Rough figures, taken from calculations and perturbed at random

alpha-Al2O3 [R-3c], vacancy of Al next to a vacancy of O; approximate DFT-HSE06 (remark: the host may rearrange around v_Al–v_O(-3); v_Al can rearrange into a lower defect); association energy (positive = bound) for (V_Al–V_O)′′′ formed from V_Al′′′ + V_O×: 0.04 eV
monoclinic hafnium(IV) oxide, (La_Hf–Al_Hf) defect complex; approximate DFT-HSE06 (remark: the host may rearrange around Al_Hf–La_Hf(0)); association energy (positive = bound) for neutral pair from neutral constituents: 1.61 eV
4H-carborundum, (C_Si–Al_Si) defect complex; approximate DFT-HSE06; association energy (positive = bound) for (Al_Si–C_Si)× formed from Al_Si× + C_Si×: 0.43 eV
monoclinic zirconium(IV) oxide [P2_1/c, monoclinic], (Y_Zr–Nb_Zr) defect complex; approximate DFT-HSE06; association energy (positive = bound) for neutral pair from neutral constituents: 3.8 eV